Surrogate-model predictions

Q: What does surrogate r2SCAN+rVV10 give for Pm (0001) on a CuAl₂ (110) substrate?
A: The work of separation per unit area is 2.71 J/m².

Task: estimate the surrogate r2SCAN+rVV10 result for TiH₂ (112) on a NiAs (10-10) substrate.
Answer: work of separation per unit area 1.91 J/m²